Er on In2AsP(001) was studied in ML-DFT-r2SCAN, where its interfacial energy equals -3.5 J/m2.
Lu3Si5 on CdSe(0001) was studied in ML-DFT-r2SCAN, where its interfacial energy equals -0.9 J/m2.